Machine-learning estimates, not calculations

According to ML-r²SCAN+rVV10, orthorhombic In4Te3(010) covered by face-centered cubic Pd(110) (remark: this method failed a lab check: work of separation) has an interface separation energy of 2.07 J m⁻².